1. amorphous Si9Te60Se31: ML-r2SCAN with HSE06's shift (remark: a learned potential made the glass; this method failed a lab check) estimated optical gap E_opt from Tauc extrapolation 0.71 eV
2. 52.7Ta2O5·47.3SrO glass: ML-r2SCAN with HSE06's shift (remark: a learned potential made the glass; this method failed a lab check) estimated optical gap E_opt from Tauc extrapolation 4.91 eV
3. 67.1SiO2·26.6Al2O3·6.3TiO2 glass: ML-r2SCAN with HSE06's shift (remark: a learned potential made the glass; this method failed a lab check) estimated optical gap E_opt from Tauc extrapolation 4.57 eV
4. 77.8Al2O3·14.8HfO2·7.4Nb2O5 glass: ML-r2SCAN with HSE06's shift (remark: a learned potential made the glass; this method failed a lab check) estimated optical gap E_opt from Tauc extrapolation 4.58 eV
5. 57.7SiO2·15.4Nb2O5·12.8Al2O3·14.1ZrO2 glass: ML-r2SCAN with HSE06's shift (remark: a learned potential made the glass; this method failed a lab check) estimated optical gap E_opt from Tauc extrapolation 4.66 eV
6. amorphous Ge12As22Te66: ML-r2SCAN with HSE06's shift (remark: a learned potential made the glass; this method failed a lab check) estimated optical gap E_opt from Tauc extrapolation 0.67 eV
7. amorphous Si53La25Al22 oxide: ML-r2SCAN with HSE06's shift (remark: a learned potential made the glass; this method failed a lab check) estimated optical gap E_opt from Tauc extrapolation 6.54 eV
8. Ga31In19Se50 glass: ML-r2SCAN with HSE06's shift (remark: a learned potential made the glass; this method failed a lab check) estimated optical gap E_opt from Tauc extrapolation 1.26 eV
9. Si14Sb12Te69Se5 glass: ML-r2SCAN with HSE06's shift (remark: a learned potential made the glass; this method failed a lab check) estimated optical gap E_opt from Tauc extrapolation 0.78 eV
10. Si0.84Ba0.16O1.315N0.35 glass: ML-r2SCAN with HSE06's shift (remark: a learned potential made the glass; this method failed a lab check) estimated optical gap E_opt from Tauc extrapolation 5.47 eV
11. Sn5Ge18Sb34Se43 glass: ML-r2SCAN with HSE06's shift (remark: a learned potential made the glass; this method failed a lab check) estimated optical gap E_opt from Tauc extrapolation 0.62 eV
12. 64ZrO2·14.3P2O5·21.7HfO2 glass: ML-r2SCAN with HSE06's shift (remark: a learned potential made the glass; this method failed a lab check) estimated optical gap E_opt from Tauc extrapolation 5.35 eV
13. 45MgO·28HfO2·27GeO2 glass: ML-r2SCAN with HSE06's shift (remark: a learned potential made the glass; this method failed a lab check) estimated optical gap E_opt from Tauc extrapolation 4.98 eV
14. In3Ge83Sb14 glass: ML-r2SCAN with HSE06's shift (remark: a learned potential made the glass; this method failed a lab check) estimated optical gap E_opt from Tauc extrapolation 0.29 eV
15. amorphous Hf65Ti26Nb9 oxide: ML-r2SCAN with HSE06's shift (remark: a learned potential made the glass; this method failed a lab check) estimated optical gap E_opt from Tauc extrapolation 4.25 eV
16. amorphous Ge59Ga18Te23: ML-r2SCAN with HSE06's shift (remark: a learned potential made the glass; this method failed a lab check) estimated optical gap E_opt from Tauc extrapolation 0.55 eV